Calculated results with some random noise added

approximate r²SCAN predicts that diffusion of interstitial Si in zinc-blende AlAs (+2 charge state) (remark: At the highest saddle the closed shell isn't the lowest electronic state) has a ΔEm for 3D migration of 0.93 eV.
approximate r²SCAN gives diffusion of interstitial Cr in ordered zinc-blende GeSi (+1 charge state, unpaired electrons: 5) a ΔEm for 3D migration of 0.55 eV.
approximate HSE gives diffusion of interstitial Mo in β-Ga2O3 (+4 charge state, unpaired electrons: 2) (remark: r2SCAN's barrier changed by +0.31 eV from the smaller supercell to the larger, so it may not be converged in the cell's size; In r2SCAN a form with the displaced host atom further from the guest, or the host further rearranged, lies up to 0.3 eV below the lowest compact form) a migration barrier along [0 0 1] of 1.48 eV.
approximate HSE predicts that diffusion of interstitial O in zinc-blende SZn (neutral) has a ΔEm for 3D migration of 1.5 eV.